A fitted model's guesses for real and hypothetical materials (not calculations)

[ML-HSE06 + spin-orbit coupling] In₀.₁₈₇₅Ga₀.₈₁₂₅As/In₀.₅₆₂₅Al₀.₁₈₇₅Ga₀.₂₅P heterostructure grown on GaP(001) (remark: this method failed a lab check): electron barrier from the first layer into the second = 0.10 eV
[ML-r²SCAN with HSE06 band edges] Hf₂Ga₃/InGaP₂(001) Schottky junction (remark: this method failed a lab check): electron barrier = 0.79 eV
[ML-r²SCAN+rVV10 with HSE06 band edges] cubic RbH(110) on top of rhombohedral CaSnO₃(0001): valence offset (film less substrate) = 2.06 eV
[ML-r2SCAN meta-GGA] GaNi₇Sb₈Au₈ [Pmm2], (001) surface: surface energy = 0.63 J/m2
[ML-HSE06 hybrid DFT] NbScO₄ [Pnna], (110) surface, from the bulk band edges: ionization energy = 8.33 eV
[an ML model of a dielectric-dependent hybrid + spin-orbit coupling] LaAl₀.₅Ga₀.₅O₃/LaGaO₃ heterostructure grown on KNbO₃(001) (remark: this method failed a lab check): electron barrier from the first layer into the second = 0.03 eV
[ML-r2SCAN meta-GGA] amorphous SiO₂-SrO-TiO₂ (33 mol% SrO and 23 mol% TiO₂, balance SiO₂) (remark: a learned potential made the glass): formation energy = -3.15 eV/atom
[ML-r2SCAN meta-GGA] AgYSe₂ [P3̄m1], (101̄2) surface, from the bulk band edges: ionization energy = 5.31 eV
[ML-r²SCAN+rVV10] Hg2CuSe3 [Imm2]: estimated band gap = 0.00 eV
[ML-r2SCAN meta-GGA] Be₄WN₄ [R3m]: formation energy = -1.03 eV/atom
[ML-r²SCAN with HSE06's shift] amorphous HfO₂-Al₂O₃-Ta₂O₅ (30.7 mol% Al₂O₃ and 2.7 mol% Ta₂O₅, balance HfO₂) (remark: a learned potential made the glass; this method failed a lab check): estimated Tauc gap = 5.44 eV
[ML-r²SCAN+rVV10] DyVO₂(OH)₂ [Ima2]: formation energy = -2.49 eV/atom
[ML-r2SCAN meta-GGA] LaAu₆Al [P4/mmm]: estimated band gap = 0.00 eV
[ML-r²SCAN with HSE06's shift] amorphous Cu94Nb6 oxide (remark: a learned potential made the glass; this method failed a lab check): estimated Tauc gap = 3.26 eV
[ML-r2SCAN meta-GGA] Li₇Hf₄Ti₂O₁₁ [Cmc2₁]: estimated band gap = 0.00 eV
[ML-r2SCAN meta-GGA] Ce9Pu5Sn6O40 [P2/c]: hole mass = 9.2 m_e